Estimated by a model fitted to DFT

Crystal  System  Functional  Activation energy for migration [eV]
CdTe  +2 state of vacancy-mediated C_Te (V_Te partner), zinc-blende  ML-estimated r2SCAN  1.37